Compound & Symmetry & Functional & Birefringence at 589 nm \\
\hline
MnRhTaO6 & P1 & ML-r2SCAN shifted to the HSE06 gap & 0.43 \\
Cs₁₀O₁₉ & P4₂/n & ML-r2SCAN shifted to the HSE06 gap & 0.036 \\
BaCaAsF & R3m & ML-r2SCAN+rVV10 shifted to the HSE06 gap & 0.206 \\
BaCa2MgS4 & Pnnm & ML-r2SCAN shifted to the HSE06 gap & 0.0187 \\